This document contains no calculations or measurements, only machine-learned estimates of what each named method would give. Some random noise has been added.

The surrogate HSE06 functional places the binding energy Eb (neutral defects, positive = bound) for La on Ge's site next to interstitial Li in zinc-blende SiGe (F-43m, an ordered alloy) at about 1.5 eV.
Estimated solute segregation energy (energy with the dopant at its preferred interface site less that with it in the semiconductor) for interstitial Ru located at the Si(110)/RuO2 boundary (remark: an idealized interface) (surrogate r2SCAN): about -0.7 eV.
Estimated binding energy (positive if they attract) (between neutral defects) for Ag on Cu's site next to interstitial Na in Cu2O (Pn-3m) (surrogate HSE06): about 0.7 eV.
Modelling rock salt-type HfC(001) covered first with 9.3e14 N atoms per square centimetre and then with Al3Sc(111) (remark: not checked against measurements) with surrogate r2SCAN, one finds that the relaxed work of separation (cost per unit area of detaching the film, with the impurity on the more favourable face) is 0.6 J/m².
Based on surrogate HSE06, the association energy (> 0 is attractive) for neutral pair from neutral constituents for interstitial Cu next to interstitial N in bixbyite In2O3 (Ia-3) is estimated at 1.77 eV.
Q: What is the surrogate HSE06 E_bind for neutral pair from neutral constituents (positive = bound) for interstitial manganese complexed with interstitial lithium in zinc blende Si0.5Ge0.5 (F-43m, an ordered alloy)? A: about 1.0 eV.
For a complex of one vacancy and three P on adjoining lattice sites in diamond-cubic Ge (Fd-3m) with a single B interstitial attached, the attachment energy (one extra neutral interstitial joining a neutral cluster, positive if bound) at the surrogate HSE06 level of theory is 3.7 eV.
Here the binding energy (positive if they attract) (between neutral defects) for O on Si's site next to interstitial Hf in zinc-blende SiGe (F-43m, an ordered alloy) is given by surrogate HSE06 as about 3.4 eV.
